a-C:H (17 at.% H, 2.430 g/cc) by ML-r²SCAN+rVV10 (remark: a learned potential made the glass) -> tensile modulus 349 GPa
amorphous yttrium zirconium lanthanum oxide (Zr/(Y+Zr+La) = 0.34, La/(Y+Zr+La) = 0.27) by ML-r²SCAN+rVV10 (remark: a learned potential made the glass) -> tensile modulus 109 GPa